# ML estimates for possibly hypothetical materials

Within ML-DFT-r2SCAN, V3Ru4Ge [R-3m] is found to have an unscreened plasma frequency of 2.71 eV.